formula & symmetry & method & remark & result \\
\hline
LiAlSnTe$_4$ & #4 & ML-DFT-HSE06 & - & predicted band gap E$_g$ 1.45 eV \\
CaO(100) with a HfS$_2$(0001) overlayer, fit 2 & - & ML-r2SCAN+rVV10 & this method failed a lab check & work of separation 0.37 J m-2 \\